Machine-learning estimates for known or invented materials (not simulated directly).

ML-HSE06 predicts that Hg on Ag's site in AgHgAsS3 [Cc] (remark: further charges may be stable) has a (0/-) charge transition level above the VBM of 1.77 eV. ML-HSE06 predicts that Si on V's site in Te2V2O7 [C2/c] (remark: further charges may be stable) has a (0/-) charge transition level above the VBM of 1.24 eV. ML-HSE06 gives La replacing Sr in Sr2GaAlSe5 [Cmc21, orthorhombic] (remark: further charges may be stable) a (0/-) charge transition level above the VBM of 2.39 eV. ML-r2SCAN with HSE06 band edges gives interstitial F in LaScBr4F2 [Cm] (remark: further charges may be stable) a (0/-) charge transition level above the VBM of 1.12 eV. ML-HSE06 predicts that Nb vacancy in Mg2NbN3 [Cmc21] (remark: further charges may be stable) has a (0/-) charge transition level above the VBM of 2.90 eV. ML-r2SCAN with HSE06 band edges predicts that Zn on Ga's site in ZnGa2S4 [I-4] (remark: further charges may be stable) has a (0/-) charge transition level above the VBM of 0.73 eV. ML-r2SCAN with HSE06 band edges gives Sr replacing Ga in Ag2Ga2Se3S [P-1, triclinic] (remark: further charges may be stable) a (0/-) charge transition level above the VBM of 0.30 eV. ML-DD-RSH-CAM predicts that Te replacing Br in CsTlH4Br6 [P3121, trigonal] (remark: further charges may be stable) has a (0/-) charge transition level above the VBM of 2.99 eV. ML-DD-RSH-CAM predicts that Li on Ca's site in Ca3B2Sb4 [Pnnm] (remark: further charges may be stable) has a (0/-) charge transition level above the VBM of 0.01 eV. ML-PBE0 gives Si replacing Hf in HfO2 [P21/c, monoclinic] (remark: further charges may be stable) a (0/-) charge transition level above the VBM of 4.94 eV. ML-DD-RSH-CAM gives N replacing O in PtS2O2 [P32, trigonal] (remark: further charges may be stable) a (0/-) charge transition level above the VBM of 1.65 eV. ML-r2SCAN with HSE06 band edges predicts that an O-on-F antisite defect in Sr4Si2O7F2 [P21/c, monoclinic] (remark: further charges may be stable) has a (0/-) charge transition level above the VBM of 1.74 eV. ML-r2SCAN with HSE06 band edges gives Al replacing Si in SiO2 [C2/c, monoclinic] (remark: further charges may be stable) a (0/-) charge transition level above the VBM of 2.28 eV. ML-DD-RSH-CAM predicts that Lu replacing Se in BaPd(SeO3)2 [C2/c, monoclinic] (remark: further charges may be stable) has a (0/-) charge transition level above the VBM of 2.78 eV. ML-HSE06 predicts that a Ga-on-S antisite defect in Na2Ga2S3 [C2/m, monoclinic] (remark: further charges may be stable) has a (0/-) charge transition level above the VBM of 1.66 eV. ML-r2SCAN+rVV10 with HSE06 band edges gives As on S's site in Ca2CdZn2S5 [Pbca] (remark: further charges may be stable) a (0/-) charge transition level above the VBM of 1.14 eV.